# Neural-network predictions for possibly hypothetical materials (not first-principles results)

According to ML-r2SCAN with HSE06 band edges, the Sc₂Pt/InAlP₂(110) interface (remark: this method failed a lab check) has a barrier height Φ_Bn of 0.85 eV.
At the ML-r2SCAN with HSE06 band edges level, the ScIr/6H-SiC(0001) interface (remark: this method failed a lab check) shows a barrier height Φ_Bn of 1.13 eV.
At the ML-r2SCAN with HSE06 band edges level, the Mo₅Si₃/AlN(0001) interface (remark: this method failed a lab check) shows a barrier height Φ_Bn of 2.44 eV.
According to ML-r2SCAN with HSE06 band edges, Cu2Sb on ZnO(0001) (remark: this method failed a lab check) has a barrier height Φ_Bn of -0.26 eV.
At the ML-r2SCAN with HSE06 band edges level, the V₃Pd/Ge(111) interface (remark: this method failed a lab check) shows a barrier height Φ_Bn of 0.55 eV.
At the ML-r2SCAN with HSE06 band edges level, the TaPd₂/GaAs(110) interface (remark: this method failed a lab check) shows a barrier height Φ_Bn of 0.59 eV.
At the ML-r2SCAN with HSE06 band edges level, the RhIn/InAs(100) interface (remark: this method failed a lab check) shows a barrier height Φ_Bn of -0.35 eV.
At the ML-r2SCAN with HSE06 band edges level, Au3Cu on diamond(111) (remark: this method failed a lab check) shows a barrier height Φ_Bn of 4.06 eV.
At the ML-r2SCAN with HSE06 band edges level, TaSn2 on Si(110) (remark: this method failed a lab check) shows a barrier height Φ_Bn of 0.53 eV.
At the ML-r2SCAN with HSE06 band edges level, the PdIn/GaP(110) interface (remark: this method failed a lab check) shows a barrier height Φ_Bn of 1.41 eV.
At the ML-r2SCAN with HSE06 band edges level, the VPt₃/AlN(0001̄) interface (remark: this method failed a lab check) shows a barrier height Φ_Bn of 2.88 eV.
At the ML-r2SCAN with HSE06 band edges level, the PtSn₂/diamond(100) interface (remark: this method failed a lab check) shows a barrier height Φ_Bn of 4.55 eV.
At the ML-r2SCAN with HSE06 band edges level, Ti3Rh5 on BAs(110) (remark: this method failed a lab check) shows a barrier height Φ_Bn of 1.44 eV.
According to ML-r2SCAN with HSE06 band edges, the CoIn₃/Si(111) interface, with Er segregated at the interface (remark: this method failed a lab check; 4f levels left out) has a barrier height Φ_Bn of 0.37 eV.
According to ML-r2SCAN with HSE06 band edges, the W₅Si₃/Si(100) interface, with Cl segregated at the interface (remark: this method failed a lab check) has a barrier height Φ_Bn of 0.56 eV.
According to ML-r2SCAN with HSE06 band edges, the SrGe/AlSb(001) interface (remark: this method failed a lab check) has a barrier height Φ_Bn of 0.69 eV.
At the ML-r2SCAN with HSE06 band edges level, the Nb₃Rh/SiGe(100) interface (remark: this method failed a lab check) shows a barrier height Φ_Bn of 0.58 eV.
At the ML-r2SCAN with HSE06 band edges level, the YSn₃/AlP(110) interface (remark: this method failed a lab check) shows a barrier height Φ_Bn of 0.74 eV.
At the ML-r2SCAN with HSE06 band edges level, the RuSb/AlGaN₂(0001) interface (remark: this method failed a lab check) shows a barrier height Φ_Bn of 1.11 eV.
At the ML-r2SCAN with HSE06 band edges level, Ni2In3 on c-BN(110) (remark: this method failed a lab check) shows a barrier height Φ_Bn of 2.40 eV.
At the ML-r2SCAN with HSE06 band edges level, the NbIr₃/Ga₂AsSb(110) interface (remark: this method failed a lab check) shows a barrier height Φ_Bn of 0.12 eV.
According to ML-r2SCAN with HSE06 band edges, the NiGe/diamond(111) interface (remark: this method failed a lab check) has a barrier height Φ_Bn of 4.34 eV.
At the ML-r2SCAN with HSE06 band edges level, the Hf₄CuSi₄/diamond(100) interface (remark: this method failed a lab check) shows a barrier height Φ_Bn of 3.92 eV.
According to ML-r2SCAN with HSE06 band edges, CrCo2Ga on Ge(110) (remark: this method failed a lab check) has a barrier height Φ_Bn of 0.48 eV.
According to ML-r2SCAN with HSE06 band edges, the Y₂C/F-terminated diamond(111) interface (remark: this method failed a lab check) has a barrier height Φ_Bn of 1.00 eV.
At the ML-r2SCAN with HSE06 band edges level, La3Se4 on c-BN(001) (remark: this method failed a lab check) shows a barrier height Φ_Bn of 3.20 eV.
According to ML-r2SCAN with HSE06 band edges, the PtGa₂/O-terminated diamond(111) interface (remark: this method failed a lab check) has a barrier height Φ_Bn of 4.33 eV.
According to ML-r2SCAN with HSE06 band edges, the YIr/SiGe(100) interface (remark: this method failed a lab check) has a barrier height Φ_Bn of 0.39 eV.
According to ML-r2SCAN with HSE06 band edges, the Mo₂N/β-Ga₂O₃(100) interface (remark: this method failed a lab check) has a barrier height Φ_Bn of 0.45 eV.
At the ML-r2SCAN with HSE06 band edges level, the Sn₄As₃/β-Ga₂O₃(100) interface (remark: this method failed a lab check) shows a barrier height Φ_Bn of 0.66 eV.
According to ML-r2SCAN with HSE06 band edges, VIr3 on Ga2AsSb(001) (remark: this method failed a lab check) has a barrier height Φ_Bn of 0.20 eV.
According to ML-r2SCAN with HSE06 band edges, the PdSb/AlSb(001) interface (remark: this method failed a lab check) has a barrier height Φ_Bn of 0.98 eV.